Predictions of a model fitted to DFT for real and hypothetical materials (not calculations)

When the interface between Sc<sub>3</sub>CoC<sub>4</sub> and 4H-SiC(000-1) is calculated with ML-r2SCAN with HSE06 band edges (remark: this method failed a lab check), the barrier height Φ<sub>Bn</sub> is 1.09 eV.
When HfRu on Si(110), with segregated S is calculated with ML-r2SCAN with HSE06 band edges (remark: this method failed a lab check), the barrier height Φ<sub>Bn</sub> is 0.37 eV.
We ran ML-r2SCAN with HSE06 band edges on the interface between TiS and 6H-SiC(0001) (remark: this method failed a lab check) and found that its barrier height Φ<sub>Bn</sub> is 0.36 eV.
We ran ML-r2SCAN with HSE06 band edges on the interface between PtCoO<sub>2</sub> and β-Ga<sub>2</sub>O<sub>3</sub>(-201) (remark: this method failed a lab check) and found that its barrier height Φ<sub>Bn</sub> is 2.00 eV.
When the interface between ErAu<sub>2</sub> and H-terminated diamond(001) is calculated with ML-r2SCAN with HSE06 band edges (remark: this method failed a lab check; 4f levels left out), the barrier height Φ<sub>Bn</sub> is 4.43 eV.
When Rh on 3C-SiC(001) is calculated with ML-r2SCAN with HSE06 band edges (remark: this method failed a lab check), the barrier height Φ<sub>Bn</sub> is 0.84 eV.
When the interface between Nb<sub>3</sub>Sn and Si(001) is calculated with ML-r2SCAN with HSE06 band edges (remark: this method failed a lab check), the barrier height Φ<sub>Bn</sub> is 0.34 eV.
When the interface between YH<sub>2</sub> and diamond(001) is calculated with ML-r2SCAN with HSE06 band edges (remark: this method failed a lab check), the barrier height Φ<sub>Bn</sub> is 4.33 eV.